Properties predicted by machine learning (not calculations)

1. CaYAlF8 in P63mc: ML-r2SCAN effective mass (holes) 11.0 m_e
2. ordered ZrS₂IBr₀.₅Cl₀.₅ in Cmcm: ML-r2SCAN+rVV10 effective mass (holes) 1.04 m_e
3. CrCuO₈S₂ in C2/m: ML-r2SCAN+U effective mass (holes) 8.2 m_e
4. Ag₂HfMnTe₄ in Pmn2₁: ML-r2SCAN+rVV10 effective mass (holes) 1.00 m_e
5. CuB24N24 in P-31m: ML-HSE06 with spin-orbit coupling where it matters, averaged at 300 K, over all directions average hole effective mass (HSE06) 2.77 m_e
6. C₂₀H₁₂Cl₂HgN₂ in P2/c: ML-r2SCAN+rVV10 effective mass (holes) 3.6 m_e
7. AgPb(BF4)F2 in P1: ML-r2SCAN+rVV10 effective mass (holes) 7.8 m_e
8. AgO₅SbSi in C2/c: ML-r2SCAN effective mass (holes) 7.2 m_e
9. Ca₃Ga₁₂O₂₈Pb₃Ti₂ in P4mm: ML-r2SCAN effective mass (holes) 3.07 m_e
10. LaAgTe2 in Pm: ML-r2SCAN+rVV10 effective mass (holes) 0.52 m_e
11. Ti3Cd3CoPt2O12 in Pnc2: ML-r2SCAN+U effective mass (holes) 3.4 m_e
12. C₄H₂₁NO₆ in P2₁/m: ML-r2SCAN+rVV10 effective mass (holes) 10.5 m_e
13. In₄RaSe₇ in Pmn2₁: ML-r2SCAN+rVV10 effective mass (holes) 1.34 m_e
14. ordered Sr₁.₅Ba₀.₅ReN₃ in P-3m1: ML-r2SCAN effective mass (holes) 1.97 m_e
15. Al₄BaO₇ in C2/c: ML-r2SCAN effective mass (holes) 2.21 m_e
16. C₁₂H₁₂O₃Se in P-1: ML-r2SCAN+rVV10 effective mass (holes) 6.9 m_e
17. BaNa₄Ra₃Se₁₂Y₄ in Pnma: ML-r2SCAN+rVV10 effective mass (holes) 1.00 m_e
18. LiMn₂O₆Sb in R3: ML-r2SCAN+U effective mass (holes) 1.48 m_e
19. Cl₁₀GaGeHMg₃ in P-1: ML-r2SCAN+rVV10 effective mass (holes) 3.5 m_e
20. GeMoO₅ in Pnma: ML-r2SCAN effective mass (holes) 3.11 m_e
21. Ni₃O₅Ti in P6₃/mmc: ML-r2SCAN+U effective mass (holes) 1.88 m_e
22. BaSr₂Te₃ in Immm: ML-r2SCAN+rVV10 effective mass (holes) 0.63 m_e
23. BaHo₂NiO₅ in I4/mcm: ML-r2SCAN effective mass (holes) 2.72 m_e
24. ordered Sr₀.₆Ca₀.₄Ag₂Se₂ in I4/mmm: ML-r2SCAN effective mass (holes) 0.68 m_e